# A fitted model's guesses for materials that may not exist (not calculations)

ML-r2SCAN run on SrScPt2In (I-4m2) finished: average interband contribution to Im(ε) in the 800–2500 nm range = 26.3
ML-r²SCAN+rVV10 run on USe2Cl2 (P-1) finished: cohesive energy = 4.40 eV per atom
ML-r2SCAN run on tetragonal Mg-Mn-Rh compound Mg₃Mn₂Rh (P4/mmm) finished: bulk modulus −V(∂P/∂V) = 65 GPa
ML-r2SCAN run on orthorhombic uranium nickel germanide (U₂Ni₂Ge) (Immm) finished: 700–1350 nm absorption cross section per volume of a sphere in water in the small-particle limit = 3.88 μm²/μm³
ML-r2SCAN run on orthorhombic gadolinium cobalt selenide (GdCoSe₄) (Cmmm) finished: 11 component of the elastic stiffness tensor in Voigt notation = 121 GPa
ML-r²SCAN+rVV10 and r²SCAN run on LaAgSe2 (P21/c) finished: e⁻ polaron binding energy = 23 meV
ML-r²SCAN+SOC run on SiAgSe2 (C2/m) finished: spin splitting of the valence band = 0.00 meV
ML-r²SCAN shifted to the HSE06 gap run on rhombohedral cesium indium oxide (CsInO₂) (R-3m) finished: direct absorption onset at α = 1 μm⁻¹ = 3.76 eV